Output of a DFT surrogate for known or invented materials (not first-principles results):

HfW$_{2}$ in Fd$\bar{3}$m by ML-PBEsol + spin-orbit coupling → electrical resistivity at 300 K 12.1 μΩ cm
a-SiO$_{2}$/a-HfO$_{2}$ (Tm oxide layer, 3.6×10¹⁴ cations cm⁻²) by ML-DFT-r2SCAN (remark: a learned potential made the glass; this method failed a lab check; the HfO2 is largely crystalline) → V$_{t}$ shift -0.244 V
chrome carbide in R$\bar{3}$c by ML-DFT-r2SCAN → enthalpy of formation 0.11 eV atom⁻¹
Ti$_{3}$Mn$_{2}$Ga$_{3}$Pt$_{5}$ in R3m by ML-DFT-r2SCAN → compression modulus 160 GPa